Neural-network predictions for materials that may not exist.

## TlBa2Ta3O10 (P4/mmm)
ML-r2SCAN+rVV10 results
hole mass: 1.87 m_e

## Cs$_{2}$GeO$_{6}$Te (#111)
ML-r2SCAN+rVV10 results
hole mass: 5.7 m_e

## InMg$_{2}$N$_{4}$V (#31)
ML-DFT-r2SCAN results
hole mass: 1.83 m_e

## NaSrCrF6 (P21/c)
ML-r2SCAN+U results
hole mass: 39 m_e

## RbY2AsTe2 (P-3m1)
ML-r2SCAN+rVV10 results
hole mass: 0.43 m_e

## Ca$_{2}$Mg$_{4}$NiSe$_{7}$ (#82)
ML-DFT-r2SCAN results
hole mass: 4.9 m_e

## BiGd$_{2}$Mo$_{2}$O$_{10}$Sb (#14)
ML-DFT-r2SCAN results
hole mass: 4.1 m_e

## CaMoN$_{2}$Se (#1)
ML-DFT-r2SCAN results
hole mass: 1.00 m_e